Estimates from a network trained on simulations for possibly hypothetical materials (not calculations):

Hf3V on top of a-HfO2 by ML-r²SCAN (remark: a learned potential made the glass) → unrelaxed work of separation 4.1 J/m²
CaLu2Co9 (R-3m) by ML-r²SCAN → formation energy -0.1 eV/atom
Ba6Hf5Mn4O20 (R3m) by ML-r²SCAN0 (remark: without LO-TO splitting) → highest zone-center phonon frequency 792 cm-1
RbMnGaF6 (P312) by ML-r²SCAN+U → hole mass 32 m_e